## As29Se7S64 glass
an ML model of a learned potential results
dens.: 2.86 g/cm³

## AlSiScMgON glass (18.5 at.% Al, 11.6 at.% Si, 5.6 at.% Sc, 4.4 at.% Mg, 52.1 at.% O and 7.8 at.% N)
an ML model of a learned potential results
dens.: 2.91 g/cm³